Estimated by a model fitted to DFT

monoclinic ZrO2, nearest-neighbor pair of a vacant Zr site and C at a Zr site / ML-HSE06 / Fermi-level-dependent binding energy at the host's own trapped hole's level 0.6 eV